Estimated by a model fitted to DFT

crystal & space group & case & theory & remark & result \\
\hline
bixbyite indium oxide & Ia-3 & nearest-neighbor Si$_{\mathrm{In}}$–Re$_{\mathrm{In}}$ pair & estimated HSE06 & shallow levels aren't counted & (3+/4+) charge transition level above the VBM 1.76 eV \\
alpha-Al2O3 & R-3c & As on Al's site next to a vacancy of O & ML-predicted HSE06 & shallow levels aren't counted & (2+/4+) charge transition level above the VBM 1.86 eV \\